According to ML-rev-vdW-DF2, Sn8GaTl7S24 (space group P-1) has a predicted bandgap energy of 0.46 eV.